## Hf5Co6Al (Immm)
ML-DFT-r2SCAN results
plasma frequency: 3.2 eV

## In0.75Ga0.25As0.4375P0.5625/In0.1875Al0.625Ga0.1875As0.6875Sb0.3125 heterostructure, pseudomorphic on InP(110)
ML-HSE06 + SOC results
remark: this method failed a lab check
hole barrier from the first layer into the second: -0.3 eV

## LiBe2GaTe4 (Pmn21)
ML-r2SCAN+rVV10 results
mean lattice thermal conductivity with one isotope of each element at 300 K by the Boltzmann equation in r2SCAN: 12 W/(m K)

## Dy5VP12Ru19W3 (R3m)
ML-DFT-HSE06 results
remark: 4f levels left out
predicted band gap: 0.0 eV

## CoPdSi (Pnma), (013)-oriented surface
ML-DFT-r2SCAN results
adsorption energy of N by r2SCAN: -0.2 eV

## Ba2MgZn3Al4 (P4/mmm)
ML-DFT-r2SCAN results
plasma frequency: 4.6 eV

## ErRh3Si2 (P6/mmm)
ML-DFT-r2SCAN results
bulk modulus: 196 GPa

## film of Rh2Si on InAlAs2(110)
ML-r2SCAN with HSE06 band edges results
remark: this method failed a lab check
electron barrier: 0.5 eV

## SrFeO(SeO3) (P21/c)
ML-r2SCAN+U+rVV10 results
formation energy: -1.9 eV per atom

## Ca4Cu6Ni4Ir4Os3 (P3m1)
ML-DFT-r2SCAN results
shear modulus: 57 GPa

## MoS2 monolayer supported on Pt3Sn(111)
ML-r2SCAN+rVV10 results
unrelaxed work of separation: 0.9 J/m²

## Ru2InP (Pmmn), (001)-oriented surface
ML-DFT-PBEsol results
work function: 4.2 eV